These calculated values have been blurred a little, so none is exact

Formula, Space group, System, Method, Remark, Result
wurtzite gallium(III) nitride, P63mc, complex of a Sc dopant on a Ga site and a Cd dopant on a Ga site, approximate hybrid DFT (HSE06), -, pairing energy for Cd_Ga^{×} + Sc_Ga^{×} → (Cd_Ga–Sc_Ga)^{×} (energy cost of separating the pair) -0.29 eV
monoclinic hafnia, P21/c, complex of a Nb dopant on a Hf site and a La dopant on a Hf site, approximate hybrid DFT (HSE06), -, donor level (+1/0) above Ev 0.87 eV
HfZrO4, Pc, "vacancy of Zr next to interstitial H, an ordered alloy", approximate hybrid DFT (HSE06), the host may rearrange around v_Zr–H_i(+2); a lower state of v_Zr–H_i(+2) may be missing; the host may rearrange around v_Zr–H_i(+1), double donor level (+2/+1) above Ev 0.98 eV